Q: What does ML-r2SCAN+rVV10 give for Bi2PbS4 (Pnna)?
A: The estimated least direct gap is 1.45 eV.

Q: What does ML-DFT-r2SCAN give for KAl2SbO6 (I4/mmm, tetragonal)?
A: The estimated least direct gap is 3.89 eV.